Surrogate-model predictions

Calculations on an extra Na atom between lattice sites adjacent to the Al_Si substitutional defect in silicon with ML-predicted HSE06 yield an energy gain upon Al_Si(-1) + Na_i(+1) → Al_Si–Na_i(0) of 0.57 eV.
With ML-HSE06, we obtain for the first-neighbour pair formed by substitutional Bi on the Si site and the N_C substitutional defect in 4H-SiC in P63mc an energy released by the reaction Bi_Si(+1) + N_C(+1) → Bi_Si–N_C(+2) of -0.47 eV.
Calculations on Al on Si's site next to interstitial Li in α-quartz SiO2 with ML-HSE06 yield a binding energy (positive if they attract) (between neutral defects) of 7.39 eV.
Calculations on the Ge_Ga-Zn_Ga pair in zinc-blende GaP in F-43m with ML-HSE06 yield a binding energy when E_F lies at the valence band's top of 0.36 eV.
With ML-HSE06, we obtain for a complex of Sn on the Ga site and Y at a Ga site in wurtzite GaN a neutral complex dissociation energy of -0.03 eV.
Calculations on substitutional Te on the O sublattice next to a Na_i interstitial in bixbyite Y2O3 with estimated HSE06 yield a defect-pair binding energy for Te_O(-1) + Na_i(0) → Te_O–Na_i(-1) of 0.77 eV.
Calculations on the nearest-neighbour pair of substitutional Nb on the Cu site and Ga on the Cu sublattice in cuprite Cu2O with ML-estimated HSE06 yield a binding energy evaluated at the valence band's top of -1.62 eV.
With estimated HSE06, we obtain for Zn occupying one Al site with the Y-on-Al substitution as its nearest neighbour in wurtzite AlN a neutral binding energy of 0.16 eV.
Calculations on Te at an O site paired with a vacant La site in hexagonal La2O3 in P-3m1 with ML-estimated HSE06 yield a reaction energy gain for Te_O(+4) + v_La(-1) → Te_O–v_La(+3) of 5.93 eV.
With ML-HSE06, we obtain for fluorine on the oxygen site next to interstitial potassium in cubic Sc2O3 in Ia-3 a binding energy of the complex formed via F_O(-1) + K_i(+1) → F_O–K_i(0) of 0.75 eV.
Calculations on a nearest-neighbor pair of a silicon vacancy and silicon in place of one germanium atom in SiGe, ordered as zinc blende (the real alloy is random) with ML-predicted HSE06 yield a binding energy of the pair in charge state 0 of 0.66 eV.
Calculations on a complex of the Zr_Ga substitutional defect and the K_i defect at nearest-neighbour separation in zinc-blende GaAs with ML-estimated HSE06 yield a E_B (neutral) of -0.03 eV.